Machine-learning estimates, not calculations

compound  space group  system  functional  result
aluminium nitride  -  complex of a Na-for-Al substitution and a Sc-for-Al substitution (Na_Al–Sc_Al)  ML-predicted HSE06  binding energy of the complex (isolated defects minus complex) for Na_Al^{+} + Sc_Al^{0} → (Na_Al–Sc_Al)^{+} 0.05 eV
3C-carborundum  -  complex of a Ge-for-Si substitution and a C-site vacancy (Ge_Si–V_C)  ML-predicted HSE06  binding energy of the complex (isolated defects minus complex) for Ge_Si^{0} + V_C^{+} → (Ge_Si–V_C)^{+} 0.48 eV
zinc-blende GaAs  F-43m  Hf on Ga's site next to Li on Ga's site  estimated HSE06  binding energy of the complex (isolated defects minus complex) for neutral pair from neutral constituents 1.69 eV
carbon  Fd-3m  complex of a substitutional Sb impurity and interstitial H (Sb_C–H_i)  estimated HSE06  binding energy of the complex (isolated defects minus complex) for neutral pair from neutral constituents 2.54 eV
anatase TiO2  I41/amd  Be on Ti's site next to Fe on Ti's site  ML-predicted HSE06  binding energy of the complex (isolated defects minus complex) for Be_Ti^{0} + Fe_Ti^{0} → (Be_Ti–Fe_Ti)^{0} 0.58 eV
α-quartz GeO2  P3121  interstitial Be next to interstitial Ge  ML-HSE06  binding energy of the complex (isolated defects minus complex) for Fermi energy at mid-gap -1.55 eV
diamond cubic Si  Fd-3m  Pt on Si's site next to interstitial N  ML-predicted HSE06  binding energy of the complex (isolated defects minus complex) for Fermi energy at mid-gap 1.47 eV
α-stannous oxide  -  complex of a Ga-for-Sn substitution and a Mg-for-Sn substitution (Ga_Sn–Mg_Sn)  ML-predicted HSE06  binding energy of the complex (isolated defects minus complex) for Fermi energy at the conduction band edge -0.12 eV
zinc-blende ZnS  F-43m  N on S's site next to interstitial H  ML-HSE06  binding energy of the complex (isolated defects minus complex) for Fermi energy at mid-gap 2.14 eV
gallium(III) nitride  -  complex of a Ca-for-Ga substitution and an Y-for-Ga substitution (Ca_Ga–Y_Ga)  surrogate HSE06  binding energy of the complex (isolated defects minus complex) for Ca_Ga^{0} + Y_Ga^{0} → (Ca_Ga–Y_Ga)^{0} -0.01 eV
sinoite (disilicon dinitride oxide)  -  complex of a Ca-for-Si substitution and interstitial H (Ca_Si–H_i)  estimated HSE06  binding energy of the complex (isolated defects minus complex) for Ca_Si^{-} + H_i^{+} → (Ca_Si–H_i)^{0} 2.26 eV
monoclinic gallia  -  complex of a Na-for-Ga substitution and a Ga self-interstitial (Na_Ga–Ga_i)  surrogate HSE06  binding energy of the complex (isolated defects minus complex) for neutral pair from neutral constituents 8.06 eV
zinc(II) oxide  -  complex of a Fe-for-Zn substitution and a Li-for-Zn substitution (Fe_Zn–Li_Zn)  surrogate HSE06  binding energy of the complex (isolated defects minus complex) for neutral pair from neutral constituents 2.25 eV
hexagonal lanthanum(III) oxide  -  complex of a C-for-O substitution and a Mo-for-La substitution (C_O–Mo_La)  estimated HSE06  binding energy of the complex (isolated defects minus complex) for C_O^{0} + Mo_La^{+} → (C_O–Mo_La)^{+} 1.88 eV
CuAu-I ordered In0.5Ga0.5As  -  complex of an Al-for-Ga substitution and a La-for-In substitution (Al_Ga–La_In), ordered alloy structure  estimated HSE06  binding energy of the complex (isolated defects minus complex) for Al_Ga^{0} + La_In^{0} → (Al_Ga–La_In)^{0} -0.04 eV
indium gallium zinc oxide  P2/m  complex of an As-for-In substitution and a Ba-for-Ga substitution (As_In–Ba_Ga), ordered alloy structure  ML-estimated HSE06  binding energy of the complex (isolated defects minus complex) for Fermi energy at the conduction band edge 0.41 eV
hafnium dioxide  Pca21  complex of a W-for-Hf substitution and interstitial Li (W_Hf–Li_i)  ML-estimated HSE06  binding energy of the complex (isolated defects minus complex) for Fermi level at the host's own trapped hole's level 0.04 eV
rhombohedral LaAlO3  R-3c  Ti on La's site next to a vacancy of O  estimated HSE06  binding energy of the complex (isolated defects minus complex) for Ti_La^{0} + V_O^{2+} → (Ti_La–V_O)^{2+} 0.49 eV
gallium(III) antimonide  -  complex of a Si-for-Ga substitution and interstitial Na (Si_Ga–Na_i)  ML-estimated HSE06  binding energy of the complex (isolated defects minus complex) for Si_Ga^{+} + Na_i^{+} → (Si_Ga–Na_i)^{2+} -0.26 eV
monoclinic zirconium oxide  P21/c  complex of a P-for-O substitution and an O-site vacancy (P_O–V_O)  estimated HSE06  binding energy of the complex (isolated defects minus complex) for P_O^{-} + V_O^{0} → (P_O–V_O)^{-} 0.39 eV
hexagonal boron nitride  -  complex of a Ba-for-B substitution and a S-for-N substitution (Ba_B–S_N)  ML-predicted HSE06  binding energy of the complex (isolated defects minus complex) for Fermi energy at the conduction band edge 1.3 eV
C-type yttrium(III) oxide  -  complex of a Ge-for-Y substitution and a Te-for-O substitution (Ge_Y–Te_O)  ML-predicted HSE06  binding energy of the complex (isolated defects minus complex) for Ge_Y^{+} + Te_O^{2+} → (Ge_Y–Te_O)^{3+} 1.16 eV
alpha-quartz silicon dioxide  -  complex of interstitial Cu and interstitial F (Cu_i–F_i)  surrogate HSE06  binding energy of the complex (isolated defects minus complex) for neutral pair from neutral constituents 5.87 eV
beta-trisilicon tetranitride  P63/m  complex of a C-for-Si substitution and a Mg-for-Si substitution (C_Si–Mg_Si)  surrogate HSE06  binding energy of the complex (isolated defects minus complex) for neutral pair from neutral constituents 1.6 eV